Estimated by a model fitted to DFT

1. rhombohedral BiFeO3(11-20)/spinel Co3O4(110) interface: ML-predicted r²SCAN+rVV10 W_sep 2.31 J/m2
2. Pm-3m FeNi3(100) on Fm-3m HfC(100): ML-predicted r²SCAN+rVV10 W_sep 3.04 J/m2
3. cubic TbHg(110)/γ′-Cu3Al(100) interface: ML-predicted r²SCAN+rVV10 W_sep 2.49 J/m2
4. orthorhombic Cu3Ge(100)/orthorhombic NiGe(011) interface: ML-predicted r²SCAN+rVV10 W_sep 2.1 J/m2
5. R-3m Bi2Te3(0001) on Fm-3m CaTe(100): ML-predicted r²SCAN+rVV10 W_sep 0.27 J/m2
6. tetragonal CuInSe2(110)/β-ZrMo2O8(001) interface: ML-predicted r²SCAN+rVV10 W_sep 0.47 J/m2
7. cubic Fe(100)/cubic BaNbO3(100) interface: ML-predicted r²SCAN+rVV10 W_sep 3.8 J/m2
8. P63/mmc Be(10-10) on Pm-3m YbIn(110): ML-predicted r²SCAN+rVV10 W_sep 2.3 J/m2
9. Fm-3m SrS(100) on P42/mnm MnO2(110): ML-predicted r²SCAN+rVV10 W_sep 0.94 J/m2
10. hexagonal Be(0001)/monoclinic LuTaO4(010) interface: ML-predicted r²SCAN+rVV10 (remark: this method failed a lab check: work of separation) W_sep 0.56 J/m2
11. hexagonal MoN(10-11)/orthorhombic Pd2B(101) interface: ML-predicted r²SCAN+rVV10 W_sep 2.56 J/m2
12. Pnma NdBO3(100) on Fm-3m CaO(100): ML-predicted r²SCAN+rVV10 W_sep 0.85 J/m2
13. orthorhombic LaYO3(001)/monoclinic ScNbO4(110) interface: ML-predicted r²SCAN+rVV10 W_sep 1.62 J/m2
14. tetragonal Ba2CaWO6(112)/half-Heusler VFeSb(110) interface: ML-predicted r²SCAN+rVV10 W_sep 2 J/m2
15. P4/mmm CoPt(001) on P-421m BaS3(101): ML-predicted r²SCAN+rVV10 (remark: this method failed a lab check: work of separation) W_sep 3 J/m2
16. CsCl-type NdHg(100)/rhombohedral Y2C(0001) interface: ML-predicted r²SCAN+rVV10 W_sep 2.11 J/m2